Estimates for ideal, clean interfaces

ML-predicted r²SCAN+rVV10 predicts that Mo (111) grown on RhTe (10-10) has a separation work of 2.8 J m-2.
ML-predicted r²SCAN+rVV10 predicts that Nb5B6 (010) grown on InNbO4 (010) (remark: this method failed a lab check: work of separation) has a separation work of 3.2 J m-2.
ML-predicted r²SCAN+rVV10 predicts that Pm-3m TiIr3(100) on Pm-3m ZrRh3(100) has a separation work of 6.6 J m-2.
ML-predicted r²SCAN+rVV10 predicts that MoP (10-10) grown on LaPb3 (110) has a separation work of 1.9 J m-2.
ML-predicted r²SCAN+rVV10 predicts that V3Si (100) grown on NbAs (103) has a separation work of 3 J m-2.
ML-predicted r²SCAN+rVV10 gives Na3OCl (100) grown on MgB4 (101) a separation work of 2.1 J m-2.
ML-predicted r²SCAN+rVV10 gives TiAl3 (001) grown on tetragonal GeO2 (100) (remark: this method failed a lab check: work of separation) a separation work of 3.4 J m-2.
ML-predicted r²SCAN+rVV10 predicts that V2B3 (010) grown on ThNi2 (0001) has a separation work of 5.5 J m-2.